Estimates, from a fitted model

For each compound: ML-estimated Debye θ [kelvin]; ML-estimated thermal conductivity [W/mK]; ML-estimated volume per atom [Å³ per atom]
LuHgCu₄ = 250 36.5 15.15
LuPd₂Ge = 240 9.9 17.05
BaBe₂Cd₂Se₅ = 230 0.80 23.9
P4₁2₁2 Mn₄.₈Co₀.₂Si₂ = 500 3.97 12.14
Ag₂Hf = 250 29.9 18.25
Fd-3m RbTl₂ = 110 7.0 36.1
Fm-3m NaNi₂Si = 370 42.6 13.49
LaCu0.95Ag0.05Ge = 300 4.21 22.0
Fm-3m BaPd₂Sn = 180 18.9 24.8
MoCoSiV = 550 21.5 12.61
Ru₀.₅₁Co₀.₄₉Cu = 360 26.5 12.22
Pnma Li₄SnO₄ = 560 4.53 10.38
SrBi = 160 6.3 37.5
HoFe₃.₂₇Al₁.₇₃ = 390 11.5 15.09
BaCu2As0.81Sb1.19 = 230 11.9 22.5
K₀.₇₅Rb₀.₂₅Cl = 210 2.99 32.4
Ba₀.₄₂Ni₄Sb₁₀.₉₆Sn₁.₀₄ = 250 12.9 23.0
ZrAs₀.₄₇S₁.₅₃ = 330 4.14 20.3
Nb0.1V0.9 = 360 19.2 14.27
GaGeTe₃ = 180 1.04 29.8
La₄Rh₃O₁₀ = 380 3.00 13.04
Nd₄EuAl₄Si₈Ge₂ = 320 12.0 20.7
Gd0.89Y0.11Ni3 = 310 14.9 14.66
HfSnGe = 300 19.5 20.1
TbY₂Cu₅ = 240 22.1 18.85
Rb₄Mn₀.₀₂Co₅.₉₈S₁₃ = 240 2.32 22.3
Co4Fe2Te8 = 240 3.73 20.3
YCoSb = 310 2.45 20.2
ScRu4Sb12 = 280 2.15 22.8
Pmmm Li₃Ca₂GdO₇ = 480 2.51 11.63
YbRhGa₄Si₂ = 310 15.6 17.34
Ru₀.₉₈Fe₀.₀₂S₁.₉₂ = 540 17.2 14.61